Machine-learning estimates, not calculations

## ScPd₃ (111) grown on La₂O₂S (0001)
ML-predicted r²SCAN+rVV10 results
remark: this method failed a lab check: work of separation
ideal work of separation: 1.34 J m⁻²

## PtCoO₂ (0001) grown on SrTiO₃ (100)
ML-predicted r²SCAN+rVV10 results
remark: this method failed a lab check: work of separation
ideal work of separation: 3.01 J m⁻²

## ZrAl₃ (001) grown on NiSi₂ (111)
ML-predicted r²SCAN+rVV10 results
ideal work of separation: 2.45 J m⁻²

## P63mc Ru7B3(0001) on R-3m Sb2Te3(0001)
ML-predicted r²SCAN+rVV10 results
remark: this method failed a lab check: work of separation
ideal work of separation: 2.72 J m⁻²